Estimated by a model fitted to DFT

Formula  Theory  Remark  Work of separation W<sub>sep</sub> [J m⁻²]
HfB<sub>12</sub>(110) [Fm-3m] on Mo<sub>3</sub>Te<sub>4</sub>(01-12) [R-3]  estimated r²SCAN+rVV10  -  1.42
CaSe(100) [Fm-3m] on CuRhO<sub>2</sub>(01-12) [R-3m]  estimated r²SCAN+rVV10  -  1.14
F-43m ZnTe(110) on Fm-3m MgS(100)  estimated r²SCAN+rVV10  -  0.23
Fm-3m Fe3Al(110) on Pnma PdGe(111)  estimated r²SCAN+rVV10  -  3.1
Pd(111) on Si3N4(10−10) (α-silicon nitride structure)  estimated r²SCAN+rVV10  this method failed its lab check  2.51
film of Rh(001) on Sn-terminated orthorhombic perovskite-type CaSnO<sub>3</sub>(010)  estimated r²SCAN+rVV10  this method failed a lab check: a work of adhesion's change between two substrates  2.44
Th(111) [Fm-3m] on MgTe(10-10) [P6<sub>3</sub>mc]  estimated r²SCAN+rVV10  this method failed a lab check: work of separation  1.04
Si<sub>3</sub>N<sub>4</sub>(10-10) [P6<sub>3</sub>/m] on TlBr(110) [Pm-3m]  estimated r²SCAN+rVV10  -  1.02
AlB<sub>2</sub>(10-11) [P6/mmm] on Mo(100) [Im-3m]  estimated r²SCAN+rVV10  -  4.28
Zr<sub>5</sub>Ge<sub>3</sub>(0001) [P6<sub>3</sub>/mcm] on V(111) [Im-3m]  estimated r²SCAN+rVV10  -  3.81
I-42d CuAlS2(110) on R-3m Sb2Te2Se(0001)  estimated r²SCAN+rVV10  -  0.28
PdTe<sub>2</sub>(0001) [P-3m1] on Ni<sub>3</sub>Sn<sub>4</sub>(20-1) [C2/m]  estimated r²SCAN+rVV10  -  1.29
film of TiN(001) on delafossite-type PtCoO<sub>2</sub>(11−20)  estimated r²SCAN+rVV10  this method has passed no lab check, and failed one on pairs that react  2.21
Ti<sub>2</sub>GaC(0001) [P6<sub>3</sub>/mmc] on SrF<sub>2</sub>(111) [Fm-3m]  estimated r²SCAN+rVV10  this method failed a lab check: work of separation  0.94
MoO<sub>2</sub>(10-1) [P2<sub>1</sub>/c] on Pd(110) [Fm-3m]  estimated r²SCAN+rVV10  -  1.76
Cu<sub>2</sub>SiS<sub>3</sub>(010) [Cc] on Cu<sub>2</sub>HgSiTe<sub>4</sub>(001) [I-42m]  estimated r²SCAN+rVV10  -  0.37
Pm-3m LuMg(110) on Pnma CaH2(100)  estimated r²SCAN+rVV10  this method failed a lab check: work of separation  1.4
La<sub>2</sub>Hf<sub>2</sub>O<sub>7</sub>(110) [Fd-3m] on BaSb<sub>2</sub>O<sub>6</sub>(10-11) [P-31m]  estimated r²SCAN+rVV10  -  0.84
Pm-3m YAg(100) on Fd-3m MgAl2O4(100)  estimated r²SCAN+rVV10  this method failed a lab check: work of separation  2.65
Fd-3m Ge(111) on P-3m1 BaMg2Sb2(0001)  estimated r²SCAN+rVV10  -  1.06
HfW<sub>2</sub>(111) [Fd-3m] on C(0001) [P6<sub>3</sub>/mmc]  estimated r²SCAN+rVV10  -  1.58
AuSn(10-11) [P6<sub>3</sub>/mmc] on MgAu(111) [Pm-3m]  estimated r²SCAN+rVV10  -  1.94
PrOBr(001) [P4/nmm] on CaIn<sub>2</sub>P<sub>2</sub>(0001) [P6<sub>3</sub>/mmc]  estimated r²SCAN+rVV10  -  0.46
Cu<sub>2</sub>HgSiS<sub>4</sub>(010) [Pmn2<sub>1</sub>] on RbN<sub>3</sub>(100) [I4/mcm]  estimated r²SCAN+rVV10  -  0.38
Ba<sub>2</sub>Nb<sub>5</sub>O<sub>9</sub>(001) [P4/mmm] on YCuO<sub>2</sub>(11-22) [P6<sub>3</sub>/mmc]  estimated r²SCAN+rVV10  this method failed a lab check: work of separation  1.86
LaRu<sub>2</sub>(100) [Fd-3m] on Sr<sub>2</sub>Sn(001) [Pnma]  estimated r²SCAN+rVV10  this method failed a lab check: work of separation  1.65
Nb<sub>3</sub>Sn(100) [Pm-3n] on V<sub>3</sub>Ge(100) [Pm-3n]  estimated r²SCAN+rVV10  -  3.96
Cu<sub>3</sub>Sn(001) [Pmmn] on PtSb(10-10) [P6<sub>3</sub>/mmc]  estimated r²SCAN+rVV10  -  1.85
BaNb<sub>4</sub>O<sub>6</sub>(001) [P4/mmm] on TaC(100) [Fm-3m]  estimated r²SCAN+rVV10  -  1.22
PtSi(011) [Pnma] on YSF(0001) [P6<sub>3</sub>/mmc]  estimated r²SCAN+rVV10  this method failed a lab check: work of separation  0.8
Ba<sub>2</sub>SnO<sub>4</sub>(001) [I4/mmm] on AlInP<sub>2</sub>(001) [P-4m2] [zincblende (100)]  estimated r²SCAN+rVV10  -  0.99
Bi<sub>2</sub>MgO<sub>6</sub>(100) [P4<sub>2</sub>/mnm] on SrZnF<sub>4</sub>(101) [I4<sub>1</sub>/a]  estimated r²SCAN+rVV10  -  1.02